{"formula": "Bi4Zn2Ba3(401) surface", "sg": "C2/m, No. 12", "xc": "ML-r²SCAN+rVV10", "surface energy per unit area [J/m^2]": 0.55}
{"formula": "Cs3TiGa7NiPd9", "sg": "P-31m", "case": "(10-10) surface", "xc": "ML-r²SCAN", "surface energy per unit area [J/m^2]": 0.64}
{"formula": "solid solution of lithium in ruthenium at a temperature of 550 K", "xc": "ML-r²SCAN", "Gibbs free energy of grain boundary segregation [eV]": -0.51}
{"formula": "Rh33Ba20", "sg": "Immm, No. 71", "xc": "ML-r²SCAN+rVV10", "estimated energy band gap [eV]": 0.00}
{"formula": "Ca6RuO7", "sg": "Imm2", "xc": "ML-r²SCAN", "estimated energy band gap [eV]": 1.12}
{"formula": "Ir(111) bonded to HfGeO4(112)", "xc": "ML-r²SCAN+rVV10", "remark": "this method failed a lab check", "work of interfacial separation per unit area [J/m^2]": 1.81}
{"formula": "stack of two TaOsS4 monolayers", "xc": "ML-r²SCAN+rVV10", "remark": "this method failed a lab check", "separation work [J/m^2]": 0.362}
{"formula": "single-layer TiS3/Ca2N interface", "xc": "ML-r²SCAN+rVV10 with HSE06 band edges", "remark": "this method failed a lab check", "electron injection barrier [eV]": 0.13}